Neural-network predictions for possibly hypothetical materials

ML-r2SCAN+rVV10 run on HgBa₂SbP (space group P2₁/m), at T = 300 K finished: κ-weighted median phonon relaxation time = 11.7 ps
ML-DFT (r2SCAN) run on Zn₂Ba₂AsPF₂ (space group C2) finished: predicted direct band gap deformation potential ∂Eg,dir/∂ln V = 0.25 eV